Formula & Space group & Theory & Plasma frequency ωp [eV] \\
\hline
AgAuSn3 & C2/c & ML-r2SCAN & 5.07 \\
orthorhombic Mo3AlB4 & Pmmm & ML-r2SCAN & 4.71 \\
Sc3InS & P21/m & ML-r2SCAN & 2.14 \\
monoclinic AuRh2Te4 & C2/m & ML-r2SCAN & 3.21 \\
orthorhombic PrPdGa & Pnma & ML-r2SCAN & 3.18 \\
Ba2NiPaO6 & Fm-3m & ML-r2SCAN+U & 2.09 \\
cubic SmIrGe & P2_13 & ML-r2SCAN & 2.72 \\
orthorhombic Co12Sb4AsP & Pbcn & ML-r2SCAN & 1.89 \\
tetragonal La2ZrRh4Ge3 & P-4m2 & ML-r2SCAN & 2.78 \\
cubic Ti4V19Ni3Ge6 & Pm-3 & ML-r2SCAN & 1.84 \\
hexagonal MnFe6Ga & P-6m2 & ML-r2SCAN & 3.44 \\
orthorhombic Sc3NiGaSi2Ge2 & Amm2 & ML-r2SCAN & 3.28 \\